Rough figures, taken from calculations and perturbed at random

Formula, Space group, System, Functional, Remark, Result
zircon-type hafnium silicate, -, V_O–V_Si, approximate hybrid DFT (HSE06), the host may rearrange around v_O–v_Si(+1); v_O–v_Si can rearrange into a lower defect, (1+/2-) thermodynamic transition level above the valence band edge 2.51 eV
gallium nitride (GaN), -, C_Ga–V_Ga, approximate hybrid DFT (HSE06), -, acceptor ionization energy (0/1-) 1.27 eV
α-alumina, R-3c, Ti_Al–Y_Al, approximate hybrid DFT (HSE06), -, (2+/1+) thermodynamic transition level above the valence band edge 0.12 eV
baddeleyite-type hafnium oxide, -, C_O–Sn_Hf, approximate hybrid DFT (HSE06), -, (2+/2-) thermodynamic transition level above the valence band edge 2.68 eV
silicon (Si), -, S_Si–Cl_i, approximate hybrid DFT (HSE06), the host may rearrange around S_Si–Cl_i(-1); at or just beyond a band edge in HSE06, acceptor ionization energy (0/1-) 1.31 eV
gallium arsenide (GaAs), -, As_Ga–C_As, approximate hybrid DFT (HSE06), -, (1+/0) thermodynamic transition level above the valence band edge 0.51 eV
monoclinic ordered Hf0.5Zr0.5O2, Pc, "Sr_Hf–W_Hf, an ordered alloy", approximate hybrid DFT (HSE06), some electrons of Sr_Hf–W_Hf(-5) may be the host's own; Sr_Hf–W_Hf(-5) may not be converged, (3-/5-) thermodynamic transition level above the valence band edge 5.41 eV
bixbyite indium oxide, Ia-3, C_O center, approximate hybrid DFT (HSE06), the host may rearrange around C_O(+4), (4+/2+) thermodynamic transition level above the valence band edge 2.39 eV
rhombohedral perovskite lanthanum aluminate, -, N_O center, approximate hybrid DFT (HSE06), -, acceptor ionization energy (0/1-) 1.95 eV
monoclinic zirconia, -, Ge_Zr–Ta_Zr, approximate hybrid DFT (HSE06), -, (1+/1-) thermodynamic transition level above the valence band edge 3.59 eV
h-boron nitride, -, Al_B–Be_B, approximate hybrid DFT (HSE06), -, (1+/0) thermodynamic transition level above the valence band edge 0.28 eV
quartz (silica), P3_221, S_O–Na_i, approximate hybrid DFT (HSE06), S_O–Na_i(+3) may not be converged; the host may rearrange around S_O–Na_i(+3), (3+/0) thermodynamic transition level above the valence band edge 2.29 eV
4H-silicon carbide, -, Mg_Si–P_Si, approximate hybrid DFT (HSE06), -, (1+/0) thermodynamic transition level above the valence band edge 0.11 eV
beta-silicon nitride, P6_3/m, C_Si–Ge_Si, approximate hybrid DFT (HSE06), -, (1+/0) thermodynamic transition level above the valence band edge 0.56 eV
wurtzite AlN, P63mc, Li on Al's site next to O on N's site, approximate hybrid DFT (HSE06), -, acceptor ionization energy (0/1-) 1.59 eV
bixbyite yttrium oxide, -, Zr_Y–V_Y, approximate hybrid DFT (HSE06), at or just beyond a band edge in HSE06, (2-/3-) thermodynamic transition level above the valence band edge 5.5 eV
magnesium oxide (MgO), -, Sc_Mg–V_O, approximate hybrid DFT (HSE06), -, (3+/2+) thermodynamic transition level above the valence band edge 1.58 eV